Every entry in this file is a machine-learned estimate of what the listed functional would return, not a calculated or measured result. Some random noise has been added.

What does ML-predicted HSE06 give for the incremental binding energy (separate cluster and interstitial minus the combined complex, all neutral) of the defect in germanium made by adding Li at an interstitial site to a monovacancy with two P substituted in its first shell? 2.6 eV.
Note on B at a site normally held by Ge in the first coordination shell of interstitial vanadium in SiGe: pair dissociation energy (energy needed to split the neutral pair into isolated neutral defects) with ML-predicted HSE06 is about 1.45 eV.
The ML-predicted HSE06 number for the pairing energy (isolated neutral defects minus neutral pair, positive if bound) of a defect pair in SiGe (F-43m) with Be occupying one Si site next to the F_i defect is about 1.5 eV.
The value we adopt for the ML-predicted HSE06 binding energy (cost of moving the two defects far apart, all species neutral) of a pair of adjacent defects in SiGe, ordered as zinc blende (the real alloy is random) comprising substitutional N on the Ge site and the H_i defect is about 2.42 eV.
ML-predicted HSE06 puts the defect-pair binding energy for silicon containing the Na interstitial and an extra Ag atom between lattice sites as nearest neighbours (remark: all defects neutral) at about 0.51 eV.
The ML-predicted HSE06 defect-pair binding energy (all species neutral, positive for attraction) for the first-neighbour pair formed by S on a host lattice site and the Cr_i defect in silicon is 0.44 eV.
The ML-predicted HSE06 prediction for the defect-pair binding energy of substitutional Na with a single B interstitial as its nearest neighbour in germanium (remark: all defects neutral) is 4.2 eV.
This section concerns the dopant-decorated vacancy BV in germanium after capturing the Li interstitial (remark: all defects neutral), whose stepwise interstitial binding energy in ML-predicted HSE06 is 2.2 eV.
In the ML-predicted HSE06 description of a pair of adjacent defects in Ge (Fd-3m) comprising the Mn-on-Ge substitution and a single vacancy, the complex binding energy (sum of the two neutral formation energies minus that of the neutral pair) is about 1.1 eV.
For reference, the ML-predicted HSE06 binding energy (separated minus paired, all defects neutral) for a pair of adjacent defects in SiGe comprising substitutional Li on the Si site and an interstitial S atom is 2.49 eV.
The table lists the ML-predicted HSE06 incremental interstitial binding energy for the complex formed when W at an interstitial site joins the vacancy-dopant cluster Sn4V in Ge (Fd-3m) (remark: all defects neutral) as 2.1 eV.
ML-predicted HSE06 predicts the interstitial detachment energy (cost of moving the added interstitial far from the cluster, all species neutral) for silicon containing a single Co interstitial attached to a dopant-vacancy complex of composition B3V to be 2.5 eV.
The ML-predicted HSE06 value of the interstitial trapping energy for the O interstitial attached to a vacant site bordered by two Te in substitutional positions in Si (remark: all defects neutral) is about 2.0 eV.
